{"compound": "amorphous S83La11Al6 oxide", "method": "ML-DFT-r2SCAN", "remark": "a learned potential made the glass", "formation energy [eV per atom]": -2.28}
{"compound": "Gd3(MoO3)4F", "space_group": "P6_3mc, #186", "method": "ML-DFT-r2SCAN", "mh [m0]": 6.5}
{"compound": "PtY on amorphous Al2O3", "method": "ML-DFT-r2SCAN", "remark": "a learned potential made the glass; this method failed a lab check", "effective work function of the metal on the dielectric [eV]": 3.52}
{"compound": "BaI2(001) covered by BaGeF6(11-20)", "method": "ML-r²SCAN+rVV10", "remark": "this method failed a lab check", "work of separation per unit area [J/m^2]": 0.33}